Estimates, from a fitted model

# ML-estimated fundamental band gap [eV]; ML-estimated Debye characteristic temperature [K]; ML-estimated maximum zone-centre phonon frequency [cm⁻¹]
zinc ytterbium sulfide (ZnYb2S4): 2.57, 265, 350
cesium silver sulfide (CsAgS2): 2.04, 143, 370
ZnCaAsF: 1.91, 349, 320
ClH4PO3 (space group Pbcm): 7.14, 262, 2900
Tm(AgTe)3: 0.56, 156, 170
Cu2ZnSn0.4Si0.6S4: 2.17, 334, 510
aluminum gallium mercury sulfide (AlGaHgS4): 3.07, 258, 450
yttrium hafnium zinc nitride (Y3HfZnN5): 2.26, 454, 670